A fitted model's guesses for possibly hypothetical materials (not calculations)

monoclinic SeO<sub>2</sub> (001) surface (C2), from the bulk band edges by ML-HSE06 → ionization potential 7.9 eV
monoclinic Co<sub>2</sub>V<sub>2</sub>O<sub>5</sub>(SeO<sub>3</sub>)<sub>2</sub> (001) surface (P2<sub>1</sub>/m), from the bulk band edges by ML-HSE06 → ionization potential 6.8 eV
monoclinic Rb<sub>3</sub>ScO<sub>3</sub> (101) surface (C2/m), from the bulk band edges by ML-r2SCAN → ionization potential 3.0 eV
tetragonal Na<sub>4</sub>WO<sub>5</sub> (101) surface (I4/m), from the bulk band edges by ML-HSE06 → ionization potential 5.2 eV
LiNiO2 (C2/m), (113) surface, from the bulk band edges by ML-HSE06 → ionization potential 6.0 eV
monoclinic SnWSiO<sub>5</sub> (100) surface (C2/c), from the bulk band edges by ML-r2SCAN+U → ionization potential 5.1 eV
CdAlSbS (R3m), (11-20) surface, from the bulk band edges by ML-r2SCAN+rVV10 → ionization potential 5.1 eV
tetragonal Mg<sub>2</sub>SnO<sub>4</sub> (001) surface (P4<sub>1</sub>22), from the bulk band edges by ML-r2SCAN → ionization potential 6.6 eV
orthorhombic Ba<sub>4</sub>Hf<sub>3</sub>O<sub>10</sub> (001) surface (Cmce), from the bulk band edges by ML-r2SCAN → ionization potential 5.8 eV
Rb2Mn(VO4)2·2H2O (P-1), (100) surface, from the bulk band edges by ML-HSE06 → ionization potential 5.8 eV
tetragonal Sr<sub>3</sub>Ni<sub>2</sub>Sc<sub>2</sub>O<sub>5</sub>Se<sub>2</sub> (001) surface (I4/mmm), from the bulk band edges by ML-r2SCAN → ionization potential 4.7 eV
GeSi15 (P-1), (010) surface, from the bulk band edges by ML-r2SCAN → ionization potential 5.0 eV
trigonal Pr<sub>2</sub>MgNiO<sub>6</sub> (10-10) surface (P31c), from the bulk band edges by ML-r2SCAN (remark: 4f levels left out) → ionization potential 4.6 eV
tetragonal Na<sub>4</sub>OI<sub>2</sub> (210) surface (I4/mmm), from the bulk band edges by ML-r2SCAN → ionization potential 4.5 eV
Cs2RbRh(CN)6 (P21/c), (110) surface, from the bulk band edges by ML-r2SCAN → ionization potential 7.8 eV
orthorhombic CdZnS<sub>2</sub> (010) surface (Pmc2<sub>1</sub>), from the bulk band edges by ML-r2SCAN+rVV10 → ionization potential 6.3 eV